Surrogate-model predictions

Q: What does ML-HSE06 give for the nearest-neighbour configuration of interstitial C and Sb at a site normally held by Y in cubic Y2O3?
A: The binding energy (positive if they attract) (Fermi level at the conduction band's bottom) is -0.12 eV.